Estimated by a model fitted to DFT

- cubic boron nitride, complex formed by a carbon dopant on a boron site and a manganese interstitial: ML-hybrid DFT (HSE06) (remark: shallow levels aren't counted) transition level above valence band (0/-1) 5.22 eV